ML-estimated electron affinity of CsB (cesium boride) at 300 K: 1.33 eV
ML-estimated electron affinity of HoMoN3 (holmium molybdenum nitride) at 300 K: 3.63 eV
ML-estimated electron affinity of rubidium tin bromide at 300 K: 3.23 eV